# Neural-network predictions for materials that may not exist (not first-principles results)

ML-r2SCAN meta-GGA run on LiNbO2 [P63/mmc, No. 194] finished: average linear thermal expansion coefficient at 300 K = 12 ppm/K
ML-r2SCAN+rVV10 run on MgCdTe2 [R3m] finished: average linear thermal expansion coefficient at 300 K = 5 ppm/K
ML-r2SCAN, quasi-harmonic to first order run on ZrCo2B2 [Fm-3m, No. 225] finished: average linear CTE at 300 K (r2SCAN) = 7 ppm/K
ML-r2SCAN, quasi-harmonic to first order run on Ba4Ra2Si3O12 [I-42d, No. 122] finished: average linear CTE at 300 K (r2SCAN) = 13 ppm/K
ML-r2SCAN meta-GGA run on Mn3Zn [P63/mmc, No. 194] finished: average linear thermal expansion coefficient at 300 K = 17 ppm/K
ML-r2SCAN, quasi-harmonic to first order run on Zn3In2O4 [R3m] finished: average linear CTE at 300 K (r2SCAN) = 8 ppm/K
ML-r2SCAN, quasi-harmonic to first order run on ZnMn2N2 [P-3m1, No. 164] finished: average linear CTE at 300 K (r2SCAN) = 12 ppm/K
ML-r2SCAN+rVV10 run on Sb2MnTe4 [R-3m, No. 166] finished: average linear thermal expansion coefficient at 300 K = 16 ppm/K
ML-r2SCAN+rVV10 run on Sc3AsS6 [Cmce, No. 64] finished: average linear thermal expansion coefficient at 300 K = 10 ppm/K
ML-r2SCAN, quasi-harmonic to first order run on Th2ZrNbSb2 [Immm, No. 71] finished: average linear CTE at 300 K (r2SCAN) = 8 ppm/K
ML-r2SCAN, quasi-harmonic to first order run on Ti2Cr2Ni3 [Cmcm, No. 63] finished: average linear CTE at 300 K (r2SCAN) = 11 ppm/K
ML-r2SCAN, quasi-harmonic to first order run on Nb3Sc [Pm-3n, No. 223] finished: average linear CTE at 300 K (r2SCAN) = 7 ppm/K
ML-r2SCAN, quasi-harmonic to first order run on NaLuPtO4 [Pmc21, No. 26] finished: average linear CTE at 300 K (r2SCAN) = 8 ppm/K
ML-r2SCAN+rVV10, quasi-harmonic to first order run on Th3P4-type La3Se4 finished: average linear CTE at 300 K (r2SCAN) = 16 ppm/K
ML-r2SCAN meta-GGA run on NiCo2IrSe8 [P2/m, No. 10] finished: average linear thermal expansion coefficient at 300 K = 11 ppm/K
ML-r2SCAN meta-GGA run on V3Pd [Pm-3n, No. 223] finished: average linear thermal expansion coefficient at 300 K = 8 ppm/K
ML-r2SCAN, quasi-harmonic to first order run on Ge3MoO6 [I-4m2] finished: average linear CTE at 300 K (r2SCAN) = 14 ppm/K
ML-r2SCAN+rVV10, quasi-harmonic to first order run on Cu2HgSiTe3Se [Cm, No. 8] finished: average linear CTE at 300 K (r2SCAN) = 9 ppm/K
ML-r2SCAN meta-GGA run on Ti3InN [Pm-3m] finished: average linear thermal expansion coefficient at 300 K = 7 ppm/K
ML-r2SCAN meta-GGA run on SrScNi2Sn9 [Fm-3m, No. 225] finished: average linear thermal expansion coefficient at 300 K = 19 ppm/K
ML-r2SCAN, quasi-harmonic to first order run on Mn3Rh5 [Pmma] finished: average linear CTE at 300 K (r2SCAN) = 11 ppm/K
ML-r2SCAN, quasi-harmonic to first order run on InRhB2O6 [C2/c] finished: average linear CTE at 300 K (r2SCAN) = 5 ppm/K
ML-r2SCAN meta-GGA run on Mn2Fe2Co2NiSn [I-4m2] finished: average linear thermal expansion coefficient at 300 K = 12 ppm/K
ML-r2SCAN, quasi-harmonic to first order run on Ni5Si [C2/m] finished: average linear CTE at 300 K (r2SCAN) = 11 ppm/K
ML-r2SCAN meta-GGA run on Nb3Zn2N [Imm2, No. 44] finished: average linear thermal expansion coefficient at 300 K = 7 ppm/K
ML-r2SCAN meta-GGA run on BaP2TeS8 [R-3, No. 148] finished: average linear thermal expansion coefficient at 300 K = 20 ppm/K
ML-r2SCAN meta-GGA run on YMg2Au3 [P-3m1] finished: average linear thermal expansion coefficient at 300 K = 17 ppm/K
ML-r2SCAN, quasi-harmonic to first order run on MgCr3Ru2Pt4 [Cmcm] finished: average linear CTE at 300 K (r2SCAN) = 10 ppm/K
ML-r2SCAN, quasi-harmonic to first order run on Pm3Ir20P6 [P3m1, No. 156] finished: average linear CTE at 300 K (r2SCAN) = 7 ppm/K
ML-r2SCAN meta-GGA run on BaTi11Sn3O13 [R-3m, No. 166] finished: average linear thermal expansion coefficient at 300 K = 9 ppm/K
ML-r2SCAN, quasi-harmonic to first order run on NiPt2In6 [I4/mmm, No. 139] finished: average linear CTE at 300 K (r2SCAN) = 13 ppm/K
ML-r2SCAN, quasi-harmonic to first order run on Sc6TeSe2S2 [R3m, No. 160] finished: average linear CTE at 300 K (r2SCAN) = 13 ppm/K